# Approximate values from a learned model for materials that may not exist

ML-DFT-r2SCAN gives ZnC4N4H2S6 (Pbcn) a mean linear thermal expansion at 300 K of 23.5 ppm/K.
ML-r2SCAN, quasi-harmonic to first order predicts that Pt3AuZn2 (P4/mmm, no. 123) has a mean linear thermal expansion at 300 K by r2SCAN of 12.7 10⁻⁶/K.
ML-r2SCAN, quasi-harmonic to first order gives FrCoCuAs2 (Cmmm, no. 65) a mean linear thermal expansion at 300 K by r2SCAN of 20.1 10⁻⁶/K.
ML-r2SCAN, quasi-harmonic to first order gives CaLi2O4 (I41/a, no. 88) a mean linear thermal expansion at 300 K by r2SCAN of 18.7 10⁻⁶/K.